Output of a DFT surrogate for known or invented materials

When the interface between Hf(0001) and CaTiO3(001) is calculated with ML-r2SCAN+rVV10 with HSE06 band edges, the electron barrier is -0.03 eV.

When the interface between Cu(001) and MgAl2O4(001) is calculated with ML-r2SCAN+rVV10 with HSE06 band edges, the electron barrier is 3.08 eV.

When the interface between W(110) and SrMoO4(001) is calculated with ML-r2SCAN+rVV10 with HSE06 band edges, the electron barrier is 0.84 eV.

When the interface between Rh(001) and LiYF4(101) is calculated with ML-r2SCAN+rVV10 with HSE06 band edges, the electron barrier is 4.56 eV.